Calculated results with some random noise added

## wurtzite GaN (P63mc), one Ca atom in place of a host Ga atom with the F interstitial as its nearest neighbour
approximate HSE06 results
remark: Ca_Ga–F_i can rearrange into a lower defect
E_C − ε(-1/-2): 1.76 eV

## o-HfO2 (Pca21), N at an O site paired with a missing O atom
approximate HSE06 results
remark: a level of N_O–v_O may be missing
binding energy (positive if they attract) (Fermi level at mid-gap): 1.02 eV

## 4H-SiC, Cl_C-V_Si complex
approximate HSE06 results
remark: v_Si can rearrange into a lower defect
defect-pair binding energy for Cl_C(+3) + v_Si(-1) → Cl_C–v_Si(+2): 4.51 eV

## α-Al2O3 (R-3c), complex of a germanium atom occupying an aluminum site and substitutional titanium on the aluminum sublattice
approximate HSE06 results
fixed-charge binding energy for Ge_Al(-1) + Ti_Al(-1) → Ge_Al–Ti_Al(-2): -0.56 eV

## α-quartz SiO2, first-neighbour pair formed by one Hf atom in place of a host Si atom and the Ga_Si substitutional defect
approximate HSE06 results
remark: Ga_Si–Hf_Si(0) has rearranged away from the named sites; Ga_Si–Hf_Si(-1) is lower with its parts further apart
position of the 0/-1 level above the VBM: 2 eV

## Hf0.5Zr0.5O2 in hafnia's polar orthorhombic form, with Hf and Zr in alternate (001) planes, 1NN complex of N at a site normally held by O with the V_O defect
approximate HSE06 results
remark: a level of N_O–v_O may be missing
charge transition level (-2/-3) below the conduction band minimum: 0.01 eV

## c-In2O3, nearest-neighbor pair of a tungsten atom occupying an indium site and a carbon atom occupying an oxygen site
approximate HSE06 results
remark: C_O–W_In(+6) has rearranged away from the named sites; the host may rearrange around C_O–W_In(+6); C_O–W_In(+6) may not be converged; the host may rearrange around C_O(+4); a level of C_O–W_In may be missing
binding energy of the +6 complex: -2.46 eV

## wurtzite AlN, Y_Al-V_N complex
approximate HSE06 results
remark: at or just beyond a band edge in HSE06
distance of the -2/-3 level below the conduction band: 0.24 eV

## monoclinic ZrO2, Cl_O-Mg_Zr pair
approximate HSE06 results
-1/-2 level, VBM-referenced: 5.24 eV